1. BeSi2GeS2 (P2_1): ML-r2SCAN+rVV10 formation energy -0.5 eV per atom
2. HfAlAg2Pd12 (C2/m): ML-r²SCAN shear modulus 52 GPa
3. Li2NiSi2 (P-3m1): ML-GGA-PBEsol estimated band gap 0.0 eV
4. amorphous Al2O3–MgO (73.9 mol% Al2O3, 26.1 mol% MgO): an ML model of a learned potential density 2.9 g/cm³